Estimates, from a fitted model

For each compound: ML-estimated static dielectric constant; ML-estimated hardness [GPa]
chromium titanium oxide (Cr<sub>2</sub>TiO<sub>8</sub>) = 14.1 4.54
aluminum indium nitride (Al<sub>0.33</sub>In<sub>0.67</sub>N) = 11.0 10.4
sodium indium tungsten selenide (NaInW<sub>2</sub>Se<sub>8</sub>) = 11.3 1.65
Ti<sub>0.225</sub>Ge<sub>0.025</sub>Zr<sub>0.25</sub>Hf<sub>0.25</sub>Sn<sub>0.25</sub>O<sub>2</sub> = 26.3 9.5
LiSrVO<sub>4</sub> (lithium strontium vanadate) [R-3] = 9.9 4.32
lithium nickel molybdenum oxide (Li<sub>2</sub>NiMo<sub>2</sub>O<sub>8</sub>) = 10.4 5.01
Sr5Ta3.63Nb0.37O15 [P-3m1] = 34.8 7.8
SmGaO3 = 19.6 10.1
Hf0.25Ti0.25Ge0.015Sn0.235C0.25O2 = 19.2 7.3
LaB4Cl0.25Br0.75O8 = 6.6 6.8
MgCoMo3S8 = 12.9 5.4
gadolinium holmium oxide (GdHoO<sub>3</sub>) = 22.0 6.9
scandium zirconium fluoride (Sc<sub>0.85</sub>Zr<sub>0.15</sub>F<sub>3.5</sub>) = 7.4 3.38
calcium strontium manganese oxide (Ca<sub>0.6</sub>Sr<sub>0.4</sub>MnO<sub>3</sub>) = 36.9 10.3
Ba0.14Sr0.86TiO3 = 471 8.5
TeBr<sub>4</sub> (tellurium tetrabromide) = 8.7 0.59